Estimates, from a fitted model

> what's the room-temperature ML-estimated volume per atom of Sn0.95Ge0.05Se?
26 Å³/atom
The room-temperature ML-estimated volume per atom of HgC5OH3I2Cl2 is 19.2 Å³.
Recall: the ML-estimated volume per atom of Ba2OF2 is 20.4 Å³.
CuNi2(AsO4)2; ML-estimated atomic volume; 11.1 Å^3
Actually the ML-estimated mean atomic volume of MnV3 is 12.6 Å³.
Datasheet — AlP2H4Cl3O4
ML-estimated volume per atom ........ 17.3 Å³
Using Rb4Sc21Se24? Its ML-estimated volume per atom is 22.7 Å³.
SH2CGeO3F3 datasheet
ML-estimated volume per atom (typ.): 12.9 Å³
Here, Rb3CaAlSiH4 has an ML-estimated volume per atom of 23.6 Å³ per atom.
So the ML-estimated volume per atom of Rb2AgAuBr6 is 33.0 Å³.
Example 2.3. Sn0.15Te0.1Pb0.85Se0.9 has an ML-estimated volume per atom of 29.0 Å³.